Estimates, from a fitted model

For each compound: ML-estimated average volume per atom [Å³]; ML-estimated melting temperature [kelvin]; ML-estimated formation energy [eV/atom]; ML-estimated hardness [GPa]; ML-estimated bulk modulus B [GPa]
GdSeF: 19.62, 1867, -3.13, 3.94, 86
NaAsS3O2F8: 15.94, 364, -1.80, 1.34, 13.7
Ca₂S₆TeZn: 23.0, 1040, -1.14, 2.96, 44.0
C₂RbRu: 22.1, 1252, 0.16, 4.84, 40.3
C₄FK₄O₆Sb: 16.98, 789, -1.57, 1.87, 24.8
RbBe1.95Sr0.05F5: 14.15, 835, -3.51, 2.16, 24.2
Sr3FePtO6: 13.59, 1820, -2.33, 7.1, 135
TbAgS2: 22.3, 1471, -1.53, 1.53, 64